Estimated by a model fitted to DFT

{"formula": "TiH2(112) [I4/mmm]/Ru(10-10) [P6_3/mmc]", "xc": "estimated r2SCAN+rVV10", "work of separation [J/m²]": 3.68}